Estimated by a model fitted to DFT

We ran estimated r²SCAN+rVV10 on Fddd TiSi2(010) on I4/mcm W2B(211) and found that its work of separation is 4.31 J/m².

When Pm-3m BaNbO3(110) on I-42d AgAlSe2(103) is calculated with estimated r²SCAN+rVV10 (remark: this method failed a lab check: work of separation), the work of separation is 1.29 J/m².